Crystal	Symmetry	Theory	Result
TaIn	P4/mmm	ML-r2SCAN meta-GGA	transverse sound velocity 2.12 km/s
RbTaWO6	P2/c	ML-HSE06 hybrid DFT	cell volume per atom 15.3 Å3/atom